# Machine-learning estimates for possibly hypothetical materials

formula	space group	method	remark	result
interface of GaAs₀.₈₁₂₅Sb₀.₁₈₇₅ with Si₀.₀₉₃₇₅Ge₀.₉₀₆₂₅ grown on GaAs(110)	-	ML-HSE06 + SOC	this method failed a lab check	Ev(first layer) - Ev(second layer) -0.23 eV
(112) CuTe₂Br surface	P2₁/c, no. 14	ML-r2SCAN+rVV10	-	ionization potential (IP) 5.24 eV
La₃Zr₃N₂O₁₀	P-1, no. 2	ML-r²SCAN	-	static dielectric constant κ 20.7
(010) Mg₃Ni₄Al₂ surface	C2/m, no. 12	ML-r²SCAN	-	vacuum work function 4.17 eV